crystal	space group	method	remark	result
Ca₂Ag₂Ga	P1̄	ML-DFT-r2SCAN	-	Drude plasma frequency 3.30 eV
film of ZrRh₃(110) on iridium monosilicide (010)	-	ML-r²SCAN+rVV10	this method failed a lab check	work of separation 4.63 J/m2
film of silver gallium sulfide (101) on Rb₂PtS₂(001)	-	ML-r²SCAN+rVV10	this method failed a lab check	work of separation 0.43 J/m2
Au(111) on LaAlO3(10−10) (rhombohedral perovskite structure)	-	ML-r²SCAN+rVV10 with HSE06 band edges	-	electron Schottky barrier 2.56 eV